Q: What does ML-r2SCAN give for URh2Ge2 (I4/mmm)?
A: The ρλ along the worst axis is 27 ×10⁻¹⁶ Ω m².

Q: What does ML-r2SCAN give for Ba4Ag3Ge (Pmm2)?
A: The ρλ along the worst axis is 77 ×10⁻¹⁶ Ω m².